C12H8Br2P4Ni (P-1); ML-DFT-HSE06; estimated E_gap: 2.92 eV
K2Ni(O2)2 (I4/mmm); ML-GW (G0W0@HSE06); estimated E_gap: 2.55 eV
TiGeAcAsO8 (P31); ML-DFT-HSE06; estimated E_gap: 4.97 eV
NaSbN2 (Pna21); ML-HSE06 with spin-orbit coupling; estimated E_gap: 2.52 eV
Ca2Pt3O8 (R-3m); ML-GW (G0W0@r²SCAN); estimated E_gap: 2.96 eV
SnAs2S6 (R3); ML-DFT-HSE06; estimated E_gap: 1.89 eV
Mg16Zn8PoSe15S8 (P1); ML-DFT-HSE06; estimated E_gap: 2.88 eV
YPaN2Se (I4mm); ML-DFT-HSE06; estimated E_gap: 2.39 eV
BiTeF (P4/nmm); ML-G0W0 with spin-orbit coupling; estimated E_gap: 0.80 eV
Mn3CdPo2Te2 (P21/c); ML-DFT-HSE06; estimated E_gap: 1.62 eV
CsRbBa3BiTa3O13 (Cmcm); ML-DFT-HSE06; estimated E_gap: 3.05 eV
BiRhF6 (R-3); ML-HSEsol; estimated E_gap: 3.64 eV
V3Fe2Sb4MoRu2 (Cc); ML-DFT-HSE06; estimated E_gap: 0.22 eV
InAsSe (Pnma); ML-DFT-HSE06; estimated E_gap: 1.30 eV
Ta2Ru4GeSn (R-3m); ML-DFT-HSE06; estimated E_gap: 0.00 eV
MnFe6Ge4O17 (P-4m2); ML-DFT-HSE06; estimated E_gap: 1.70 eV